Machine-learning estimates, not calculations

Formula & Method & Work of separation [J/m²] \\
\hline
Pm$\bar{3}$m Ti$_{3}$InN(100)/Fm$\bar{3}$m Ca(100) & estimated r2SCAN+rVV10 & 1.45 \\